Machine-learning estimates, not calculations

ML-estimated r2SCAN+rVV10 predicts that Fm-3m NiSi2(111) on P-3m1 Ag2BaS2(0001) (remark: this method failed a lab check: work of separation) has an ideal work of separation of 1.12 J/m².

ML-estimated r2SCAN+rVV10 gives hexagonal PtSb (10-10) on a rhombohedral Pt2Te3 (0001) substrate an ideal work of separation of 0.45 J/m².

ML-estimated r2SCAN+rVV10 predicts that cubic Mg3NF3 (100) on a hexagonal LaSeF (10-10) substrate has an ideal work of separation of 0.68 J/m².

ML-estimated r2SCAN+rVV10 predicts that hexagonal TiB2 (10-12) on a tetragonal CdSiAs2 (101) substrate (remark: this method failed a lab check: work of separation) has an ideal work of separation of 1.89 J/m².